These calculated values have been blurred a little, so none is exact

compound  space group  system  method  migration energy (along [0 1 0]) [eV]
Al2O3  C2/m  Sb migration by the interstitial mechanism, θ-phase, charge +5  approximate r2SCAN  3.26